These calculated values have been blurred a little, so none is exact

At the approximate HSE06 level, a single Cl atom replacing S paired with substitutional Cl on the S site at nearest-neighbour distance in zinc-blende ZnS (remark: the host may rearrange around Cl_S–Cl_S(0)) shows a complex binding energy, Cl_S(+1) + Cl_S(+1) + 2 e⁻ → Cl_S–Cl_S(0) of 1.02 eV.
At the approximate HSE06 level, the first-neighbour pair formed by B on the Si sublattice and the O interstitial in 4H-SiC in P63mc (remark: B_Si–O_i can rearrange into a lower defect) shows a pair binding energy at total charge 0 of 2.03 eV.
According to approximate HSE06, one Al atom in place of a host Sn atom with Sb on the Sn sublattice as its nearest neighbour in rutile SnO2 has a defect-pair binding energy for Al_Sn(0) + Sb_Sn(+1) → Al_Sn–Sb_Sn(+1) of 0.05 eV.
At the approximate HSE06 level, In on Ga's site next to Li on Ga's site in β-Ga2O3 (remark: the host may rearrange around In_Ga–Li_Ga(+2)) shows a binding energy (positive if they attract) (Fermi level at the host's own trapped hole's level) of 0.22 eV.
At the approximate HSE06 level, a H atom at an interstitial site beside a vacant As site in zinc-blende AlAs shows a pair binding energy for a Fermi level at mid-gap of 1.81 eV.
According to approximate HSE06, a nearest-neighbor pair of substitutional N on the O sublattice and Ge on the In site in bixbyite In2O3 has a binding energy (attraction positive) for Ge_In(+1) + N_O(-1) → Ge_In–N_O(0) of 0.6 eV.
At the approximate HSE06 level, the B_Si-In_Si complex in silicon shows a Fermi-level-dependent binding energy at mid-gap of -0.08 eV.
According to approximate HSE06, a complex of S substituting for P and a vacancy on the P site in zinc-blende GaP (remark: the host may rearrange around S_P–v_P(0); S_P–v_P can rearrange into a lower defect; v_P can rearrange into a lower defect) has a binding energy (positive if they attract) (between neutral defects) of 1.82 eV.
According to approximate HSE06, B on C's site next to Sn on C's site in cubic diamond (C) has a binding energy of the complex formed via B_C(-1) + Sn_C(0) + h⁺ → B_C–Sn_C(0) of 1.99 eV.
According to approximate HSE06, a Ga atom occupying a Ge site paired with Ga at a Ge site in rutile GeO2 in P42/mnm has a binding energy for all-neutral constituents of 0.73 eV.
At the approximate HSE06 level, the C_Si-H_i pair in β-Si3N4 in P63/m shows a binding energy (attraction positive) for C_Si(0) + H_i(-1) → C_Si–H_i(-1) of 2.1 eV.
According to approximate HSE06, the S-on-O substitution next to interstitial Na in alpha-quartz SiO2 (remark: the host may rearrange around Na_i(-1)) has a binding energy (attraction positive) for S_O(0) + Na_i(-1) → S_O–Na_i(-1) of 0.99 eV.